# Neural-network predictions for materials that may not exist

Task: estimate the ML-r²SCAN+rVV10 result for Mg2NF(101) on a NaN3(01-12) substrate (remark: this method failed a lab check).
Answer: work of separation W_sep 0.50 J/m2

Q: What does ML-r²SCAN+rVV10 give for Fm-3m TiC(100) on P4/nmm NaMgAs(001) (remark: this method failed a lab check)?
A: The work of separation W_sep is 0.58 J/m2.

Q: What does ML-r²SCAN+rVV10 give for Fm-3m Pb(100) on R-3 MgPSe3(0001) (remark: this method failed a lab check)?
A: The work of separation W_sep is 0.29 J/m2.

Task: estimate the ML-r²SCAN+rVV10 result for LaRhO3(001) on a LiI(100) substrate (remark: this method failed a lab check).
Answer: work of separation W_sep 1.07 J/m2

Q: What does ML-r²SCAN+rVV10 give for YMg(110) on a Ge(100) substrate, coincidence cell 2 (remark: this method failed a lab check)?
A: The work of separation W_sep is 2.44 J/m2.

Q: What does ML-r²SCAN+rVV10 give for P-3m1 CaZn2As2(0001) on P6/mmm HfB2(10-11) (remark: this method failed a lab check)?
A: The work of separation W_sep is 1.71 J/m2.

Q: What does ML-r²SCAN+rVV10 give for HgCdTe2(112) [zincblende (110)] on a CuInSe2(110) substrate (remark: this method failed a lab check)?
A: The work of separation W_sep is 0.42 J/m2.

Q: What does ML-r²SCAN+rVV10 give for Pm-3m TiRe(110) on P63/mmc V2AlC(0001) (remark: this method failed a lab check)?
A: The work of separation W_sep is 5.77 J/m2.

Q: What does ML-r²SCAN+rVV10 give for Cd(0001) on a Sb2TeSe2(0001) substrate (remark: this method failed a lab check)?
A: The work of separation W_sep is 0.45 J/m2.

Task: estimate the ML-r²SCAN+rVV10 result for P42/mnm GeO2(100) on R-3m KLaO2(0001), fit 4 (remark: this method failed a lab check).
Answer: work of separation W_sep 0.43 J/m2

Q: What does ML-r²SCAN+rVV10 give for Li3TaO4(001) on a RbLaS2(10-14) substrate (remark: this method failed a lab check)?
A: The work of separation W_sep is 0.70 J/m2.

Task: estimate the ML-r²SCAN+rVV10 result for P6/mmm ThNi2(0001) on Pbam PbZrO3(100), fit 3 (remark: this method failed a lab check).
Answer: work of separation W_sep 1.61 J/m2

Q: What does ML-r²SCAN+rVV10 give for Mg2Si(110) on a Si2CN4(100) substrate (remark: this method failed a lab check)?
A: The work of separation W_sep is 1.31 J/m2.

Q: What does ML-r²SCAN+rVV10 give for I-42d CuGaSe2(103) on R-3m CsICl2(12-32) (remark: this method failed a lab check)?
A: The work of separation W_sep is 0.51 J/m2.

Task: estimate the ML-r²SCAN+rVV10 result for TaS2(0001) on a Nb5Se4(100) substrate (remark: this method failed a lab check).
Answer: work of separation W_sep 0.72 J/m2

Q: What does ML-r²SCAN+rVV10 give for R-3m Bi3Se4(0001) on Pnma YScO3(110) (remark: this method failed a lab check)?
A: The work of separation W_sep is 0.47 J/m2.